Surrogate-model predictions for possibly hypothetical materials

Ge_As in AsHoO₄ (space group #141) was studied in ML-HSE06 hybrid DFT (remark: further charges may be stable; 4f levels left out), where its transition level above valence band (0/-1) equals 1.25 eV.

Within ML-r2SCAN+rVV10, La2USbMo2SeO (space group Pm) is found to have a formation energy of -1.39 eV/atom.

V_S⁰ in RbSSe₂Ti (space group #2) (S-rich) was studied in ML-r2SCAN meta-GGA, where its formation energy equals 2.22 eV.

the (122) F₁₂HgV₂ surface (space group #2) (from the bulk band edges) was studied in ML-r2SCAN+rVV10, where its ionization potential equals 10.22 eV.

F₉K₃Mg₂V (space group #164) was studied in ML-r2SCAN+U, where its bulk modulus equals 78 GPa.

A neutral Cu vacancy in AgCuCdSiTeS3 (space group P1) (Cu-rich) was studied in ML-r2SCAN+rVV10, where its formation energy equals 0.41 eV.

Within ML-r2SCAN+rVV10, the (02-21) Ga₃KSr₇Te₃ surface (space group #146) is found to have a surface energy of 0.57 J/m2.

P63/mmc Ta2AlC(0001) on C2/m MgMoO4(110) was studied in ML-r2SCAN+rVV10 with HSE06 band edges (remark: this method failed a lab check), where its electron barrier equals 0.89 eV.

a PtSr/a-HfO₂ stack was studied in ML-r2SCAN meta-GGA (remark: a learned potential made the glass), where its unrelaxed work of separation equals 2.18 J/m².

NbCo2Ga on Si(110), with segregated La was studied in ML-r2SCAN with HSE06 band edges (remark: this method failed a lab check), where its electron barrier equals 0.32 eV.

Within ML-HSE06 on a learned potential's paths, Ca migration by the vacancy mechanism in Ca2Bi2O7 (space group Imma) (charge: 2, path: the easiest) is found to have a migration barrier of 1.36 eV.

As₄GeNaSrZn₃ (space group #160) was studied in ML-r2SCAN+rVV10, where its bulk modulus equals 53 GPa.

Within ML-r2SCAN+rVV10 with HSE06 band edges, potassium chloride (100) [Fm-3m] with a LaRh(001) [Cmcm] overlayer (remark: this method failed a lab check) is found to have an electron barrier of 1.30 eV.

FeO₆Pb₂Ta (space group #20) was studied in ML-r2SCAN+U, where its formation energy equals -2.10 eV/atom.

Within ML-r2SCAN with HSE06's shift, amorphous Hf59Al30Zr11 oxide (remark: a learned potential made the glass; this method failed a lab check) is found to have a predicted Tauc gap of 5.49 eV.

silicon aluminum strontium oxide glass (Al/(Si+Al+Sr) = 0.14, Sr/(Si+Al+Sr) = 0.09) was studied in an ML model of a learned potential, where its density equals 2.46 g/cm³.

Within ML-r2SCAN meta-GGA, YTiPd2Zn (space group Cm) is found to have a formation energy of -0.64 eV/atom.

Within ML-r2SCAN meta-GGA, C₅H₁₀ClNO (space group #36) is found to have a static dielectric constant of 3.96.

Within ML-r2SCAN meta-GGA, a dilute P dopant in Ti (space group #194) is found to have a heat of solution from its element of -1.82 eV.

Within ML-r2SCAN+rVV10 with HSE06 band edges, the potassium tantalate (100) [Pm-3m]/Y₃TaO₇(010) [C222₁] heterojunction is found to have a valence offset (film less substrate) of -0.80 eV.

the InₓGa₁₋ₓAs (x = 0.5625)/GaAs₁₋ₓPₓ (x = 0.875) heterojunction on Al₀.₄₃₇₅Ga₀.₅₆₂₅P(001) was studied in ML-HSE06 + spin-orbit coupling (remark: this method failed a lab check), where its hole barrier from the first layer into the second equals 0.82 eV.

Within ML-HSE06 hybrid DFT, the (100) FeMnN₂O₈ surface (space group #31) (from the bulk band edges) is found to have an ionization potential of 8.62 eV.

monolayer germanium selenide/cobalt(10-10) was studied in ML-r2SCAN+rVV10 with HSE06 band edges (remark: this method failed a lab check), where its electron barrier equals 0.82 eV.

Li4PbNiO6 (space group C2/m) was studied in ML-r2SCAN+U and HSE06, where its electronic permittivity equals 4.98.